Task: estimate the ML-r2SCAN result for AgLa2Cu6 [#191].
Answer: ΔH_f -0.10 eV atom⁻¹

Q: What does ML-r2SCAN with HSE06 band edges give for a N substitutional on Bi in LaInBiAs2 [#148] (remark: further charges may be stable)?
A: The (0/−1) thermodynamic transition level above the valence band edge is 0.33 eV.

Q: What does ML-r2SCAN give for TiPt on amorphous HfO2 (remark: a learned potential made the glass; this method failed a lab check)?
A: The EWF is 3.78 eV.

Task: estimate the ML-r2SCAN+rVV10 with HSE06 band edges result for the HfS2(0001) (P-3m1)/AgInSe2(101) (I-42d) heterojunction.
Answer: valence band offset E_v(HfS2) − E_v(AgInSe2) -0.89 eV

Task: estimate the ML-HSE06 + SOC result for Ga0.1875In0.8125As/Al0.5Ga0.5As0.25Sb0.75, (001) orientation, at the in-plane lattice constant of AlP (remark: this method failed a lab check).
Answer: valence band offset E_v(In0.8125Ga0.1875As) − E_v(Al0.5Ga0.5As0.25Sb0.75) -0.45 eV

Q: What does ML-r2SCAN give for a crystalline TaHfC2/amorphous HfO2 stack, interfacial oxygen 2 nm⁻² (remark: a learned potential made the glass; this method failed a lab check)?
A: The EWF is 4.93 eV.

Task: estimate the ML-r2SCAN result for CuP2InSe4 [I-42m] (at 300 K).
Answer: lattice thermal conductivity without isotope scattering 1.83 W/m·K

Q: What does ML-r2SCAN with HSE06's shift give for non-crystalline (ZrO2)0.811(Al2O3)0.081(SiO2)0.108 (remark: a learned potential made the glass; this method failed a lab check)?
A: The estimated band gap energy by the Tauc method is 5.24 eV.

Task: estimate the ML-r2SCAN result for a single tungsten impurity atom in yttrium [#229].
Answer: solution enthalpy referenced to the pure solute element 1.77 eV

Task: estimate the ML-r2SCAN+rVV10 result for Sr3Te4 [#12].
Answer: rigidity modulus 15.4 GPa

Q: What does ML-r2SCAN give for alpha-gallium fluoride?
A: The ε_s is 6.13.

Q: What does ML-r2SCAN+rVV10 give for non-crystalline (ZnO)0.601(B2O3)0.203(Nb2O5)0.196 (remark: a learned potential made the glass)?
A: The mass per unit volume is 4.41 g/cc.

Q: What does ML-r2SCAN+rVV10 with HSE06 band edges give for the Ga2Te5(100) (I4/m)/Ga2O3(0001) (R-3c) heterojunction?
A: The valence band offset E_v(Ga2Te5) − E_v(Ga2O3) is 1.29 eV.

Task: estimate the ML-r2SCAN result for a (211)-oriented surface of Fr3PaF8 [#139] (from the bulk band edges).
Answer: ionization potential 7.54 eV

Q: What does ML-HSE06 give for SrLaMnWO6 [#6]?
A: The estimated band gap is 1.55 eV.

Q: What does ML-r2SCAN give for a crystalline Zr3MoN4/amorphous HfO2 stack (remark: a learned potential made the glass; this method failed a lab check)?
A: The EWF is 3.48 eV.